Surrogate-model predictions

{"formula": "beta-Ga2O3", "sg": "C2/m", "case": "vacancy of Ga next to interstitial Co", "xc": "ML-estimated DFT-HSE06", "binding energy for (V_Ga–Coᵢ) (q = -1) formed from V_Ga (q = -3) + Coᵢ (q = +2) (positive means attraction) [eV]": 3.99}